Within ML-r²SCAN, the (112) surface of ScIn3S6 (I41/amd) is found to have a surface energy per unit area of 0.38 J/m².
monoclinic F8 Nb3 O4 Rb1 (P2<sub>1</sub>/m) was studied in ML-r²SCAN, where its conduction-band effective mass equals 2.8 m₀.
bilayer Mn3Se4 was studied in ML-r²SCAN+rVV10 (remark: this method failed a lab check), where its ideal work of separation equals 0.458 J/m².
triclinic F6 Nb1 V1 (P-1) was studied in ML-r²SCAN+U and HSE06, where its total (electronic + ionic) dielectric constant equals 5.69.
Within ML-r²SCAN with HSE06 band edges, PtBi on ZnO(0001) (remark: this method failed a lab check) is found to have an n-type barrier height of -0.43 eV.
Within ML-r²SCAN with HSE06 band edges, the point defect Sr<sub>Ag</sub> in rhombohedral silver bismuth sulfide (R-3m) (growth conditions giving the lowest defect formation energy) (remark: further charges may be stable) is found to have a defect formation energy at mid-gap of 0.41 eV.
trigonal As1 O1 Sr1 Zn1(01-14) (P-3m1) (from the bulk band edges) was studied in ML-r²SCAN, where its ionization energy equals 3.37 eV.
Within ML-r²SCAN, tetragonal Au1 Hf2 In1 Pd1 Ti2 W1 (P4mm) is found to have a shear modulus of elasticity of 56 GPa.
Within ML-r²SCAN, a-Ni<sub>60</sub>Ti<sub>23</sub>Zr<sub>17</sub> (remark: a learned potential made the glass; the modulus is about 15% above a fully relaxed glass's) is found to have a Young modulus of 109 GPa.
Within ML-r²SCAN+rVV10, rhombohedral potassium metaphosphate (R-3) is found to have an average lattice thermal conductivity κ<sub>L</sub> at 300 K without isotope scattering (Boltzmann transport equation, r2SCAN) of 3.8 W/m·K.
orthorhombic Mg3 O4 V1(350) (Cmc2<sub>1</sub>) was studied in ML-r²SCAN, where its surface energy per unit area equals 1.30 J/m².
Within ML-r²SCAN+rVV10, Sn(100) on monoclinic tungsten trioxide-structured WO<sub>3</sub>(001) (remark: this method failed a lab check) is found to have a work of separation W<sub>sep</sub> of 0.57 J/m².
Ra2CuAs2 (C2/m) was studied in ML-r²SCAN+rVV10, where its bulk elastic modulus equals 43.6 GPa.
The (112) surface of KPt2Zn4 (P4/mmm) was studied in ML-r²SCAN, where its WF equals 3.40 eV.
Within ML-HSE06 with spin–orbit coupling, the interface of Hg<sub>0.5625</sub>Cd<sub>0.375</sub>Mg<sub>0.0625</sub>S with Zn<sub>0.5</sub>Mg<sub>0.5</sub>S<sub>0.1875</sub>Se<sub>0.8125</sub>, pseudomorphic on GaAs(001) (remark: this method failed a lab check) is found to have an E<sub>c</sub>(Zn<sub>0.5</sub>Mg<sub>0.5</sub>S<sub>0.1875</sub>Se<sub>0.8125</sub>) - E<sub>c</sub>(Hg<sub>0.5625</sub>Cd<sub>0.375</sub>Mg<sub>0.0625</sub>S) of 1.58 eV.
cubic Li1 S4 V2 (Fd-3m) was studied in ML-GGA-PBEsol, where its predicted band gap E<sub>g</sub> equals 0.00 eV.